CaScAl2 (P4/mmm) by ML-r2SCAN meta-GGA → absorption of a small sphere in water (400 to 700 nm) 15 μm²/μm³
tetragonal Ba₃CaV₈Pd₈ (P4/nmm, no. 129) by ML-r2SCAN meta-GGA → absorption of a small sphere in water (400 to 700 nm) 17 μm²/μm³
orthorhombic Ba₃Cu₃Zn₈ (Immm, no. 71) by ML-r2SCAN meta-GGA → absorption of a small sphere in water (400 to 700 nm) 22 μm²/μm³
tetragonal BaIrPtGa₂ (P4/nmm, no. 129) by ML-r2SCAN meta-GGA → absorption of a small sphere in water (400 to 700 nm) 19 μm²/μm³
monoclinic Ta₂NbLa₆ (C2/m, no. 12) by ML-r²SCAN+rVV10 → absorption of a small sphere in water (400 to 700 nm) 14 μm²/μm³
trigonal Sc₂₀Sn₅Se₃S₂N₁₀ (P3m1, no. 156) by ML-r2SCAN meta-GGA → absorption of a small sphere in water (400 to 700 nm) 21 μm²/μm³
tetragonal Pd₅Ga₄Ge (P4/mmm, no. 123) by ML-r2SCAN meta-GGA → absorption of a small sphere in water (400 to 700 nm) 23 μm²/μm³
rhombohedral Ca₃SiGa₄ (R3, no. 146) by ML-r2SCAN meta-GGA → absorption of a small sphere in water (400 to 700 nm) 14 μm²/μm³
ScFeAl2 (Cmcm) by ML-r2SCAN meta-GGA → absorption of a small sphere in water (400 to 700 nm) 16 μm²/μm³
tetragonal ZrMg₇As₂ (I4/mmm, no. 139) by ML-r2SCAN meta-GGA → absorption of a small sphere in water (400 to 700 nm) 13 μm²/μm³
orthorhombic SrAg₅Cu₂ (Immm, no. 71) by ML-r2SCAN meta-GGA → absorption of a small sphere in water (400 to 700 nm) 34 μm²/μm³
Sc3PtGa3 (C2/m) by ML-r2SCAN meta-GGA → absorption of a small sphere in water (400 to 700 nm) 19 μm²/μm³
orthorhombic Mo₂CrGa (Ama2, no. 40) by ML-r2SCAN meta-GGA → absorption of a small sphere in water (400 to 700 nm) 8.9 μm²/μm³
rhombohedral Sc₃MgCu₈ (R3m, no. 160) by ML-r2SCAN meta-GGA → absorption of a small sphere in water (400 to 700 nm) 22 μm²/μm³
hexagonal PaZn₃Ni₂ (P6/mmm, no. 191) by ML-r2SCAN meta-GGA → absorption of a small sphere in water (400 to 700 nm) 16 μm²/μm³
tetragonal BaCa₈Ag₄ (I4/mmm, no. 139) by ML-r2SCAN meta-GGA → absorption of a small sphere in water (400 to 700 nm) 62 μm²/μm³
orthorhombic Sr₃Pd₃Zn (Cmcm, no. 63) by ML-r2SCAN meta-GGA → absorption of a small sphere in water (400 to 700 nm) 29 μm²/μm³
trigonal Mg₂RhPd (P3m1, no. 156) by ML-r2SCAN meta-GGA → absorption of a small sphere in water (400 to 700 nm) 24 μm²/μm³
tetragonal Ag₁₂Cu₃In (P4/mmm, no. 123) by ML-r2SCAN meta-GGA → absorption of a small sphere in water (400 to 700 nm) 34 μm²/μm³
hexagonal V₄InGa₂S (P-6m2, no. 187) by ML-r2SCAN meta-GGA → absorption of a small sphere in water (400 to 700 nm) 12 μm²/μm³
NiSnSb (P21/c) by ML-r2SCAN meta-GGA → absorption of a small sphere in water (400 to 700 nm) 9.0 μm²/μm³
tetragonal F₂IrPd (P4/mmm, no. 123) by ML-r2SCAN meta-GGA → absorption of a small sphere in water (400 to 700 nm) 25 μm²/μm³
tetragonal Sr₂Ag₃MoSi₄ (P-4m2, no. 115) by ML-r2SCAN meta-GGA → absorption of a small sphere in water (400 to 700 nm) 20 μm²/μm³
Ca2TaAl8Sn12 (R-3m) by ML-r2SCAN meta-GGA → absorption of a small sphere in water (400 to 700 nm) 9 μm²/μm³